Machine-learning estimates, not calculations

- tetragonal PbClF(001) deposited on cubic ZnAl2O4(100): ML-estimated r2SCAN+rVV10 interface separation energy 1.09 J/m^2
- hexagonal CrSb(0001) deposited on InSe(0001) [P63/mmc]: ML-estimated r2SCAN+rVV10 (remark: this method failed a lab check: work of separation) interface separation energy 1.67 J/m^2
- A15 Nb3Au(100) deposited on scheelite-type CaZnF4(001): ML-estimated r2SCAN+rVV10 (remark: this method failed a lab check: work of separation) interface separation energy 1.57 J/m^2
- cubic ZnSe(110) deposited on tetragonal Si3Ge(112) [diamond structure (110)]: ML-estimated r2SCAN+rVV10 interface separation energy 1.87 J/m^2